Estimated by a model fitted to DFT

Within ML-estimated HSE06, Cl on C's site next to Cl on C's site in 3C-SiC (remark: shallow levels aren't counted) is found to have a transition level below conduction band (+3/+2) of 0.97 eV.